Formula & Symmetry & Functional & E-modulus [GPa] \\
\hline
monoclinic SrCa$_3$Ni$_4$Se$_8$O$_{32}$ & C2 & ML-r2SCAN+U & 86 \\